La2N [No. 64]
functional: ML-r2SCAN+rVV10
daylight through a 10 nm film: 49 %

Er2HgO4 [C2/m], at 300 K
functional: ML-r2SCAN
lattice thermal conductivity: 5 W/(m K)

ordered Ca5Al2.5Ga7.5Cu6Pd4 [No. 160]
functional: ML-r2SCAN
wavelength (dip in reflectance): 443 nm

Nb6Ru16Si7 [Fm-3m]
functional: ML-r2SCAN
cohesive energy: 6.5 eV/atom